The following values are all machine-learning estimates of the named functional's results, rather than calculations or measurements. Some random noise has been added.

In the case of the Au interstitial added to a vacancy decorated with two Sb on adjacent substitutional sites in germanium, the interstitial detachment energy (cost of moving the added interstitial far from the cluster, all species neutral) from ML-predicted HSE06 is 4.1 eV.
Within the ML-predicted HSE06 approximation, the defect binding energy (pair and separate parts all uncharged, positive means bound) for one Si atom in place of a host Ge atom next to the Se-on-Ge substitution in germanium takes the value about 0.14 eV.
[ML-predicted HSE06] The neutral complex binding energy for the nearest-neighbour pair of an extra Mo atom between lattice sites and one Y atom in place of a host Ge atom in germanium is 2.5 eV.
With exchange and correlation described by ML-predicted HSE06, the binding energy (separated minus paired, all defects neutral) for a complex of Ca substituting for Si and Ru at an interstitial site at nearest-neighbour separation in Si (Fd-3m) is 2.6 eV.
Within ML-predicted HSE06, the trap binding energy (last interstitial only, all species neutral, positive if trapped) for the Zr interstitial attached to the vacancy-centred Se2V cluster in Si (Fd-3m) comes to 2.53 eV.
We report the ML-predicted HSE06 pair binding strength (energy by which the neutral pair lies below its separate neutral constituents) for a complex of an extra Zr atom between lattice sites and a single Fe interstitial at nearest-neighbour separation in Si (Fd-3m) as about 1.51 eV.
The table lists the ML-predicted HSE06 defect-pair binding energy (all species neutral, positive for attraction) for a single Ta interstitial next to an interstitial H atom in Ge as 1.5 eV.
As for the 1NN complex of an extra F atom between lattice sites with the Sr-on-Ge substitution in germanium, the neutral-pair binding energy (positive when the pair is more stable than its separate neutral parts) with ML-predicted HSE06 comes out at 1.63 eV.
In this work, the overall binding energy for a monovacancy with one P and two Sb substituted in its first shell in silicon (remark: all defects neutral) at the ML-predicted HSE06 level is 5.0 eV.
Modelling the C_i defect paired with a single W interstitial at nearest-neighbour distance in SiGe, ordered as zinc blende (the real alloy is random) (remark: all defects neutral) with ML-predicted HSE06, one finds that the defect-pair binding energy is 1.7 eV.
Question: For the Pd_i defect and the Zr_Ge substitutional defect in adjacent positions in the SiGe, ordered as zinc blende (the real alloy is random) lattice, what is the binding energy (energy released when two neutral defects form a neutral pair) in ML-predicted HSE06? Answer: 2.0 eV.
System: SiGe, ordered as zinc blende (the real alloy is random) with interstitial Li sitting right next to a single Li interstitial; functional: ML-predicted HSE06; pair binding energy (energy of the isolated neutral defects minus that of the neutral pair): about 0.62 eV.
We report the ML-predicted HSE06 pair dissociation energy (energy needed to split the neutral pair into isolated neutral defects) for an extra Mo atom between lattice sites as a nearest neighbour of the P-on-Ge substitution in Ge (Fd-3m) as about 0.9 eV.
